Calculated results with some random noise added

silicon, Te-on-Si substitution adjacent to the C_i defect | approximate HSE06 | Fermi-level-dependent binding energy at the valence band's top: 0.24 eV
wurtzite GaN, complex of manganese in place of one gallium atom and an extra, interstitial fluorine atom | approximate HSE06 (remark: Mn_Ga–F_i can rearrange into a lower defect) | +1/0 thermodynamic level (from VBM): 0.08 eV
SiO2, C_i [0], α-quartz | approximate r2SCAN (remark: The r2SCAN search in 72 sites also met a path whose top is at only about 2.5 eV; The lowest form's or the saddle's largest moves, in the smaller cell and then in HSE06, add up to over 0.8 Å, so HSE06's value is less sure) | diffusion barrier (in all three dimensions): 3.11 eV
polar orthorhombic HfO2, Ta replacing a Hf atom next to an extra, interstitial H atom | approximate HSE06 | binding energy (positive if they attract) (Ta_Hf(+1) + H_i(+1) → Ta_Hf–H_i(+2)): 0.21 eV
cubic GaAs, As on Ga's site next to Sn on Ga's site | approximate HSE06 | transition level for +2/+1 relative to the VBM: 0.63 eV
molybdenite (MoS2) (space group P63/mmc), C on S's site next to Ta on Mo's site | approximate HSE06 | binding energy when E_F lies at the valence band's top: -0.37 eV
HfZrO4 (space group Pc), W at a site normally held by Hf and Sr substituting for Hf side by side, an ordered alloy | approximate HSE06 (remark: some electrons of Sr_Hf–W_Hf(-6) may be the host's own; Sr_Hf–W_Hf(-6) may not be converged; some electrons of W_Hf(-4) may be the host's own) | binding energy for Sr_Hf(-2) + W_Hf(-4) → Sr_Hf–W_Hf(-6): -0.72 eV
monoclinic ZrO2, nearest-neighbor pair of titanium on the zirconium site and a gallium atom occupying a zirconium site | approximate HSE06 | binding energy associated with Ga_Zr(-1) + Ti_Zr(-1) → Ga_Zr–Ti_Zr(-2): -0.12 eV
sapphire (Al2O3), Ca on Al's site next to N on O's site | approximate HSE06 | ε(0/-1) above the valence band maximum: 2.08 eV
bixbyite In2O3 (space group Ia-3), carbon atom occupying an oxygen site next to tungsten on the indium site | approximate HSE06 (remark: C_O–W_In(+6) has rearranged away from the named sites; the host may rearrange around C_O–W_In(+6); C_O–W_In(+6) may not be converged; C_O–W_In(+5) has rearranged away from the named sites; the host may rearrange around C_O–W_In(+5); C_O–W_In(+5) may not be converged; a level of C_O–W_In may be missing) | +6/+5 level, VBM-referenced: 1.02 eV
hexagonal BN, Al on the B sublattice next to the V_N defect | approximate HSE06 | E_B (neutral): 3.2 eV
zinc-blende InP, Mg_In-O_P pair | approximate HSE06 | neutral-state association energy: 2.44 eV